Estimates, from a fitted model

For each compound: ML-estimated thermal conductivity κ [W/(m K)]; ML-estimated highest optical phonon frequency [cm⁻¹]
Ag1 As2 3.97, 245
Co1 Er2 Se4 1.40, 229
Cl1 F1 1.77, 644
Bi2 F3 I6 Rb3 0.309, 297
Tm3NbO6.72S0.28 1.10, 835
Bi2 Yb1 Zn2 1.92, 165
Sc0.25In1.75O3 (No. 206) 7.2, 667
CuSi2 30.1, 430
KY0.44Bi0.56F4 1.06, 449
Br15 Cs2 Ho3 Te1 0.321, 224
F10 Ge1 Ti2 1.38, 739
Ca1 Cl3 Rb1 1.56, 264
Ag3 As7 Ge1 1.02, 278
CuCr0.12Sn1.88S4 1.22, 353
Zr1.02Pt0.1Ir0.98Sb0.9 5.4, 230
Cu1 F3 Rb1 2.03, 485